Estimates, from a fitted model

For each compound: ML-estimated lattice parameter a [nm]; ML-estimated H_V [GPa]
Cs<sub>2</sub>Ti<sub>0.24</sub>Sn<sub>0.76</sub>Br<sub>6</sub> [Fm-3m]: 1.162 0.76
P<sub>2</sub>Se<sub>3</sub>F<sub>12</sub> [R-3]: 1.014 1.3
Sr2LuCu3O6 [P4/mmm]: 0.3844 5.6
Rb<sub>2</sub>KGd<sub>0.02</sub>Co<sub>0.98</sub>F<sub>6</sub> [Fm-3m]: 0.930 2.1
Ta<sub>0.54</sub>Nb<sub>0.46</sub>C [Fm-3m]: 0.4269 16
Ba2SrZnNb2O9 [P-3m1]: 0.5605 9
Cs<sub>2</sub>RbTbCl<sub>6</sub> [Fm-3m]: 1.127 0.55
Pr<sub>7</sub>Ni<sub>2.3</sub>Ge<sub>5.7</sub>In<sub>6</sub> [P6/m]: 0.836 3.5